Estimates, from a fitted model

Columns: ML-estimated band gap [eV]; ML-estimated shear modulus [gigapascals]; ML-estimated thermal conductivity [W/(cm K)]; ML-estimated average atomic volume [Å³]
AsAl12O20: 6.80 99 0.077 10.1
TeBr4: 2.41 5.6 0.0054 35
NdNbPtS6: 1.01 28.5 0.0361 21
SrZrSe3 (Pnma): 1.25 29.4 0.0097 26
Ga3Ba2SbTe6Se2: 1.35 14.6 0.0055 33
Hg3Rb2S4: 2.64 12.1 0.0054 27
Ag4LaRbTeSe7: 0.92 15.9 0.0127 26
Ir0.9Sb0.672Bi0.168Se: 0.79 73 0.051 19.8
Mn0.2Al0.8N: 3.65 102 0.162 10.7
Pb0.95Ba0.05S: 0.59 29.1 0.0143 27
SmSc3O6 (P-1, #2): 5.41 87 0.0367 12.3
AgH4C2O2N3: 4.10 7.4 0.0101 10.5
Ag1.59Na1.41YCl6: 4.23 8.1 0.00499 25
CdHg3O4: 2.02 15.9 0.0259 15.6
AlInLi2Se4: 3.13 16.7 0.0291 24
K3AuI6: 1.35 4.97 0.00485 42
Cu3HoLi2Te4: 0.96 22.9 0.0110 23
MnCaNa3N3: 1.02 33.4 0.0355 15.0
Cs0.9Rb0.1EuBr3: 2.89 7.9 0.0072 41
Rb1.88Cs0.12S3: 2.34 9.1 0.0085 31
CdS4SnSr: 2.63 18.4 0.0104 26
Ba3Dy2Nb4S15.6Se0.4: 1.54 26.7 0.0066 24
SrMgSnO4 (Ama2): 4.36 67 0.0288 13.0
K1.84Cs0.16ReI6: 1.52 5.9 0.0053 40
WSe1.7Te0.3: 1.46 34.9 0.144 21
Rb0.3K1.7PtI6: 1.35 5.8 0.0057 38
Bi2V4Al2Dy2S19: 1.23 20.3 0.0099 23
Cu1.85Zn1.1Sn0.5Ge0.5S4.1: 1.73 31.6 0.0265 19.4
Ba1.5Sr0.5Sc2O5: 4.90 60 0.0189 15.2
SmCu1.84Ag0.16SiS4: 2.50 32.5 0.0086 19.4
Sr1.9Pb0.1CuO3: 1.40 61 0.0242 14.6
SrScKS3: 3.17 29.8 0.0246 24